Q: What does ML-RPBE give for the (0001) MgHf2 surface in P63/mmc, hexagonal?
A: The adsorption energy of CO by RPBE is -2.58 eV.